# Machine-learning estimates for possibly hypothetical materials

* Ag2Te6Pd (P-6m2, no. 187): ML-PBEsol with spin–orbit coupling phonon-limited resistivity at 300 K 49 μΩ cm
* PtAg2Au9 intermetallic (P4/mmm, no. 123), (101) facet: an ML model of the study of adsorption in HSE06 (starting from r2SCAN's structures) adsorption energy of Cl by HSE06 -0.4 eV
* WTaO5 (tungsten tantalum oxide) (P4/nmm, no. 129): ML-r2SCAN+rVV10 formation energy -2.6 eV per atom
* CdZn3Sb2Te3 (P2221, no. 17): ML-r2SCAN+rVV10 electron effective mass 0.13 electron masses
* La3Ru2Zn intermetallic (P4/mmm, no. 123): ML-DFT-r2SCAN estimated band gap 0.0 eV
* ZnAs (Pbca), interstitial Ag, in the growth that favours it most: ML-r2SCAN with HSE06 band edges (remark: further charges may be stable) formation energy with Fermi level in mid gap 1.6 eV
* Er3Sc10In3O24 (erbium scandium indium oxide) (P3m1, no. 156): ML-DFT-HSE06 formation energy -3.3 eV per atom
* NiAgHf2 intermetallic (P4/mmm, no. 123): ML-DFT-r2SCAN estimated band gap 0.0 eV
* Zn2AuSiO4 (P63/mmc), (21-30) surface: ML-DFT-r2SCAN surface energy 0.9 J/m²
* Ac2Rh3Zn intermetallic (R-3m, no. 166), (0001) facet: ML-DFT-r2SCAN work function 2.5 eV
* Mn5Ge3O12 (I41/a, no. 88): ML-DFT-HSE06 estimated band gap 2.5 eV
* beryllium(0001)–B-terminated aluminium diboride-structured titanium diboride (0001) interface: ML-r2SCAN+rVV10 (remark: this method failed a lab check) work of separation 3.9 J/m²